Properties predicted by machine learning.

According to ML-DFT-r2SCAN, the (10-17) face of Hf<sub>3</sub>Mn<sub>4</sub>GeO<sub>12</sub> [R3m] has a surface energy γ of 1.2 J/m2. At the ML-r²SCAN+rVV10 level, the (131) face of GaGdK<sub>3</sub>As<sub>2</sub>S<sub>9</sub> [Cmmm] shows a surface energy γ of 0.4 J/m2. At the ML-r²SCAN+rVV10 level, the (0001) face of Cu<sub>6</sub>AsP<sub>2</sub> [P-3m1] shows a surface energy γ of 0.7 J/m2. According to ML-DFT-r2SCAN, the (110) face of GeSn<sub>2</sub>O<sub>6</sub> [Pbcn] has a surface energy γ of 1.5 J/m2. According to ML-DFT-r2SCAN, the (211) face of HfTe<sub>3</sub>O<sub>8</sub> [Ia-3] has a surface energy γ of 0.7 J/m2. According to ML-DFT-r2SCAN, the (100) face of Ti<sub>6</sub>CO<sub>3</sub>S<sub>2</sub> [C2/m] has a surface energy γ of 1.0 J/m2. According to ML-DFT-r2SCAN, the (103) face of CoMnZrSi<sub>2</sub> [P4/nmm] has a surface energy γ of 2.0 J/m2. According to ML-DFT-r2SCAN, the (20-1) face of Pd<sub>3</sub>Si<sub>4</sub> [C2/m] has a surface energy γ of 1.1 J/m2. At the ML-r²SCAN+rVV10 level, the (010) face of CrTe<sub>5</sub> [P2/m] shows a surface energy γ of 0.3 J/m2. At the ML-DFT-r2SCAN level, the (211) face of Pt<sub>2</sub>Ni<sub>3</sub>In<sub>3</sub>Sc<sub>9</sub>Zr<sub>12</sub> [I4/mmm] shows a surface energy γ of 1.6 J/m2. According to ML-DFT-PBEsol, the (01-14) face of Ta<sub>4</sub>ON<sub>3</sub> [P3m1] has a surface energy γ of 2.5 J/m2. At the ML-DFT-PBEsol level, the (130) face of BiGa<sub>2</sub>CoTa<sub>8</sub> [Cccm] shows a surface energy γ of 2.1 J/m2. At the ML-DFT-r2SCAN level, the (10-17) face of Sn<sub>8</sub>InZn<sub>6</sub>Ba<sub>2</sub>C<sub>3</sub> [R3m] shows a surface energy γ of 0.6 J/m2. According to ML-DFT-r2SCAN, the (01-12) face of Sr<sub>5</sub>Se<sub>9</sub> [R3m] has a surface energy γ of 0.4 J/m2. According to ML-DFT-PBEsol, the (310) surface of Mn3Rh [Pm-3n] has a surface energy γ of 2.9 J/m2. At the ML-DFT-r2SCAN level, the (012) face of MnNb<sub>3</sub>C [P2<sub>1</sub>/m] shows a surface energy γ of 2.4 J/m2.